tetragonal Al₂Rh₃Sn [P4/mmm, tetragonal] was studied in ML-r²SCAN, where its smallest principal value of unscreened ħω_p equals 4.66 eV.
Within ML-r²SCAN, La2GeN [Cmcm] is found to have a smallest principal value of unscreened ħω_p of 1.68 eV.
Within ML-r²SCAN, Li2ScIn2 [R-3m] is found to have a smallest principal value of unscreened ħω_p of 3.89 eV.
Within ML-r²SCAN, orthorhombic Si₅Ta₆Tb₄Zn₅ [Imm2, orthorhombic] is found to have a smallest principal value of unscreened ħω_p of 1.50 eV.
Within ML-r²SCAN, orthorhombic AlMg₅ [Cmmm, orthorhombic] is found to have a smallest principal value of unscreened ħω_p of 7.86 eV.
Within ML-r²SCAN, BaAgTe2S4 [I-42m] is found to have a smallest principal value of unscreened ħω_p of 2.01 eV.
hexagonal Al₅HfRh₂ [P6̄2m, hexagonal] was studied in ML-r²SCAN, where its smallest principal value of unscreened ħω_p equals 3.35 eV.
Hf10PtAg3 [P63/mmc] was studied in ML-r²SCAN, where its smallest principal value of unscreened ħω_p equals 1.74 eV.
Within ML-r²SCAN, rhombohedral Au₄Cu₂RuSb [R3̄m, rhombohedral] is found to have a smallest principal value of unscreened ħω_p of 4.15 eV.
hexagonal Ir₆V₄Zr [P6̄m2, hexagonal] was studied in ML-r²SCAN, where its smallest principal value of unscreened ħω_p equals 2.41 eV.
monoclinic Ge₁₄In₄Lu [C2/c, monoclinic] was studied in ML-r²SCAN, where its smallest principal value of unscreened ħω_p equals 1.60 eV.
trigonal Ag₂CaO₂Zn [P3̄m1, trigonal] was studied in ML-r²SCAN, where its smallest principal value of unscreened ħω_p equals 1.16 eV.
Within ML-r²SCAN, monoclinic Ba₂CuGePd₆ [C2/m, monoclinic] is found to have a smallest principal value of unscreened ħω_p of 2.82 eV.
Within ML-r²SCAN, rhombohedral Nb₅Ti₂Zn₆ [R3̄m, rhombohedral] is found to have a smallest principal value of unscreened ħω_p of 2.31 eV.
Within ML-r²SCAN, LaNb4Pd5 [R32] is found to have a smallest principal value of unscreened ħω_p of 2.82 eV.
Within ML-r²SCAN, ScAu2Bi [P4/mmm] is found to have a smallest principal value of unscreened ħω_p of 4.58 eV.
Within ML-r²SCAN, CaIrInSn [C2/m] is found to have a smallest principal value of unscreened ħω_p of 3.50 eV.
Within ML-r²SCAN, orthorhombic B₂Fe₂Ge₄MgNi₃ [Pmmn, orthorhombic] is found to have a smallest principal value of unscreened ħω_p of 1.66 eV.
tetragonal Ca₅Zn₃ [P4/mmm, tetragonal] was studied in ML-r²SCAN, where its smallest principal value of unscreened ħω_p equals 4.46 eV.
tetragonal AlBiPd₆ [P4/mmm, tetragonal] was studied in ML-r²SCAN, where its smallest principal value of unscreened ħω_p equals 2.31 eV.
Within ML-r²SCAN, orthorhombic SbSc₂ [Pmmn, orthorhombic] is found to have a smallest principal value of unscreened ħω_p of 1.69 eV.
Within ML-r²SCAN, trigonal C₆Si₂SnTi₉ [P3̄m1, trigonal] is found to have a smallest principal value of unscreened ħω_p of 1.95 eV.
orthorhombic IrPd₄Sr [Cmmm, orthorhombic] was studied in ML-r²SCAN, where its smallest principal value of unscreened ħω_p equals 3.85 eV.
Within ML-r²SCAN, tetragonal AgCuRh₄ [P4/mmm, tetragonal] is found to have a smallest principal value of unscreened ħω_p of 4.42 eV.